Surrogate-model predictions

Within ML-r2SCAN+rVV10, YVO4(110) with a KCl(100) overlayer is found to have an interface separation energy of 0.3 J m⁻².
CrB4(100) with a CrO2(101) overlayer was studied in ML-r2SCAN+rVV10, where its interface separation energy equals 3.5 J m⁻².
CuSe2(010) with a V3Sn(100) overlayer was studied in ML-r2SCAN+rVV10, where its interface separation energy equals 2.9 J m⁻².
Within ML-r2SCAN+rVV10, RuSb2(110) with a LaS(100) overlayer (remark: this method failed a lab check: work of separation) is found to have an interface separation energy of 1.5 J m⁻².
Within ML-r2SCAN+rVV10, Fe(110) with a BaAg5(10-10) overlayer is found to have an interface separation energy of 2.4 J m⁻².
RbF(100) with a Ti3AlN(100) overlayer was studied in ML-r2SCAN+rVV10 (remark: this method failed a lab check: work of separation), where its interface separation energy equals 0.7 J m⁻².
Within ML-r2SCAN+rVV10, I41/amd MoB(001) on Pa-3 PdSb2(100) is found to have an interface separation energy of 1.7 J m⁻².
Ce(001) on a Ca-terminated orthorhombic perovskite-type CaZrO3(010) substrate was studied in ML-r2SCAN+rVV10 (remark: this method failed a lab check: a work of adhesion's change between two substrates), where its work of interfacial separation per unit area equals 1.4 J m⁻².